Formula & Space group & Case & Method & Remark & Result \\
\hline
BaSnGe$_2$Se$_4$ & P4/mmm & - & ML-r2SCAN+rVV10 & - & shear modulus 28 GPa \\
amorphous Sn77Sb23 oxide & - & - & ML-r²SCAN & a learned potential made the glass & static dielectric constant 15 \\
BaCl$_2$·6H$_2$O & P321 & - & ML-HSE06 & - & electronic permittivity 2.4 \\
Hf$_{0.52}$Ta$_{0.32}$Al$_{0.16}$O$_{2.08}$ glass & - & - & ML-r2SCAN+rVV10 & a learned potential made the glass & density 8.2 g/cm³ \\
CaSO4 & Cmcm & interstitial Ca & ML-HSE06 & further charges may be stable & transition level above valence band (+1/0) 5.1 eV \\
Eu$_2$Rh$_5$B$_4$(010) surface & Fmmm & - & ML-r²SCAN & - & work function 2.9 eV \\
Hg$_2$Mg$_2$TeSe$_3$(101) surface & C2 & - & ML-r2SCAN+rVV10 & - & ionization potential 5.9 eV \\
Ag$_2$ZrBr$_6$ & R$\bar{3}$ & - & ML-HSE06 & - & estimated band gap 3.1 eV \\